{"formula": "Cu3Sn2O5", "sg": "P21/c", "xc": "ML-r2SCAN+rVV10", "estimated bandgap [eV]": 0.00}
{"formula": "Tl3HgTe2", "sg": "P-62m", "xc": "ML-DFT-LDA", "estimated bandgap [eV]": 0.00}
{"formula": "Y3Al6Ni4Pt2", "sg": "Pmmn", "xc": "ML-r2SCAN meta-GGA", "estimated bandgap [eV]": 0.00}
{"formula": "CuSbSe", "sg": "Pmn21", "xc": "ML-r2SCAN meta-GGA", "estimated bandgap [eV]": 0.00}